Calculated results with some random noise added

formula  space group  system  method  result
polar orthorhombic HfO2  Pca21  diffusion of oxygen-site sulfur via oxygen vacancies, +2 charge state  approximate DFT (r2SCAN)  ΔE_m ([0 0 1] direction) 1.35 eV
4H-CSi  -  magnesium-oxygen pair (Mg_Si–O_i)  approximate hybrid DFT (HSE06)  binding energy E_b (positive means attraction) for Fermi level in the middle of the gap 1.01 eV